Estimates, from a fitted model

For each compound: ML-estimated volume per atom V₀ [Å³]; ML-estimated formation enthalpy [eV/atom]
Th<sub>2</sub>RhO<sub>10</sub> | 15.4, -2.13
U5Mo3 | 19.8, -0.01
UGe<sub>2</sub>N<sub>2</sub> (I4/mmm) | 14.9, -0.78
U<sub>4</sub>H<sub>12</sub>PtS<sub>2</sub>I<sub>4</sub> | 18.1, -0.71
BaNpH5NF5 | 11.6, -2.26
U3Ge2C2 | 17.6, -0.44
UGePbO<sub>6</sub> | 15.1, -2.39
CsUWH3O8 | 15.2, -2.19